According to ML-r2SCAN+rVV10 with HSE06 band edges, a F-for-Se substitution in GeSe2 (space group I-42d) (Δμ at the growth limit of lowest defect ΔHf) (remark: further charges may be stable) has a formation energy with Fermi level in mid gap of 1.17 eV.

At the ML-r2SCAN+rVV10 with HSE06 band edges level, the B self-interstitial in BCs3Se3 (space group R-3c) (Δμ at the growth limit of lowest defect ΔHf) (remark: further charges may be stable) shows a formation energy with Fermi level in mid gap of 2.83 eV.

At the ML-r2SCAN with HSE06 band edges level, As on O's site in Bi4Ge3O12 (space group I-43d) (in the growth that favours it most) (remark: further charges may be stable) shows a formation energy with Fermi level in mid gap of 3.25 eV.

At the ML model of the study of a defect (r2SCAN+rVV10, against HSE06's band edges) level, a Mo-for-Nb substitution in Cl2NbSe2 (space group P-1) (remark: further charges may be stable) shows a defect's formation energy in mid-gap, under the growth that favours it of 0.81 eV.

According to an ML model of the study of a defect (r2SCAN, against HSE06's band edges), an Al-for-Ga substitution in AgAu2Ga6Li3O12 (space group P-31m) (remark: further charges may be stable) has a defect's formation energy in mid-gap, under the growth that favours it of -0.01 eV.

At the ML-r2SCAN with HSE06 band edges level, the F vacancy in F4Si (space group Fdd2) (Δμ at the growth limit of lowest defect ΔHf) (remark: further charges may be stable) shows a formation energy with Fermi level in mid gap of 0.80 eV.

At the ML model of the study of a defect (r2SCAN, against HSE06's band edges) level, Se in an interstitial position in HfO4Zr (space group P-4m2) (remark: further charges may be stable) shows a defect's formation energy in mid-gap, under the growth that favours it of 5.73 eV.

At the ML-r2SCAN with HSE06 band edges level, the Mg self-interstitial in MgNa2S4Zr (space group P2/m) (Δμ at the growth limit of lowest defect ΔHf) (remark: further charges may be stable) shows a formation energy with Fermi level in mid gap of -0.24 eV.

According to ML-r2SCAN+rVV10 with HSE06 band edges, the Ge vacancy in AsGeTe (space group Pnna) (Δμ at the growth limit of lowest defect ΔHf) (remark: further charges may be stable) has a formation energy with Fermi level in mid gap of 1.57 eV.

At the ML-r2SCAN with HSE06 band edges level, Pd vacancy in TiPdSi (space group F-43m) (in the growth that favours it most) (remark: further charges may be stable) shows a formation energy with Fermi level in mid gap of 2.00 eV.

According to ML-r2SCAN+rVV10 with HSE06 band edges, interstitial Cu in Hf2TiS6 (space group C2/m) (in the growth that favours it most) (remark: further charges may be stable) has a formation energy with Fermi level in mid gap of -0.32 eV.

At the ML-r2SCAN+rVV10 with HSE06 band edges level, the Se self-interstitial in Ga2HgSe2 (space group P-6m2) (Δμ at the growth limit of lowest defect ΔHf) (remark: further charges may be stable) shows a formation energy with Fermi level in mid gap of 1.57 eV.